## AuAl₅Se₈ (P-42m)
ML-r2SCAN and r2SCAN+rVV10 results
electronic dielectric constant: 6.2